Machine-learning estimates, not calculations

ML-predicted DFT (r2SCAN) run on 3C-carborundum in F4̄3m, vacancy-mediated tungsten diffusion on the carbon sublattice, -2 charge state finished: migration barrier = 4.34 eV